Neural-network predictions for known or invented materials (not simulated directly).

Ba2Sb2S5 in P2_1, (001) slab by ML-r2SCAN meta-GGA => ionization potential 5.13 eV
Sc9Al2InS6O12 in P4_122, (210) slab by ML-r2SCAN meta-GGA => ionization potential 5.48 eV
Ba4P2O in I-42d, (100) slab by ML-r²SCAN+rVV10 => ionization potential 2.55 eV
Cs2Cu5Au5S6 in P-1, (011) slab by ML-r²SCAN+rVV10 => ionization potential 4.28 eV
La2CoInO6 in P2_1/c, (11-1) slab by ML-r²SCAN+U => ionization potential 5.41 eV
K2AgAsBr6 in R-3, (11-23) slab by ML-r²SCAN+rVV10 => ionization potential 5.80 eV
Bi2MgS6 in P4_2/mnm, (213) slab by ML-r2SCAN meta-GGA => ionization potential 5.41 eV
SrB2Te4 in I422, (100) slab by ML-r²SCAN+rVV10 => ionization potential 5.21 eV
PbSm2ZrO7 in P-4m2, (110) slab by ML-r2SCAN meta-GGA (remark: 4f levels left out) => ionization potential 5.98 eV
Sc2S3 in C2/m, (10-1) slab by ML-r2SCAN meta-GGA => ionization potential 5.98 eV
K4SiSe4 in Pnma, (011) surface by ML-r2SCAN meta-GGA => ionization potential 3.84 eV
Sr3As2O8 in R-3m, (01-18) slab by ML-r2SCAN meta-GGA => ionization potential 6.61 eV
CsGeS2 in I4/mcm, (211) slab by ML-r²SCAN+rVV10 => ionization potential 4.12 eV
Tl2MgSiTe4 in I-42m, (110) surface by ML-r²SCAN+rVV10 => ionization potential 4.61 eV
Ba3Sn3S4O2 in P2_1/c, (11-3) slab by ML-r²SCAN+D4 => ionization potential 4.10 eV
Zn2HgTe3 in Cc, (010) slab by ML-r2SCAN meta-GGA => ionization potential 5.33 eV
NaYHf2Si2O10 in C2, (20-3) slab by ML-r2SCAN meta-GGA => ionization potential 6.45 eV
Cs2MnAs2O6 in P2_1, (10-1) slab by ML-r²SCAN+U => ionization potential 3.94 eV
CsB12N12(N3) in P1, (01-1) surface by ML-r2SCAN meta-GGA => ionization potential 4.56 eV
CaCr2O7 in I4_1/a, (100) slab by ML-r²SCAN+U => ionization potential 8.34 eV
Sr3N2 in Ia-3, (111) slab by ML-r²SCAN+rVV10 => ionization potential 2.06 eV
Ca9Ge2As2Br2N6 in Cmcm, (010) surface by ML-r2SCAN meta-GGA => ionization potential 3.76 eV
La12Bi3SbO28 in C2/m, (001) slab by ML-r²SCAN+U+rVV10 => ionization potential 5.71 eV
MnSnF6·5H2O in C2, (001) surface by ML-r²SCAN+U+rVV10 => ionization potential 6.23 eV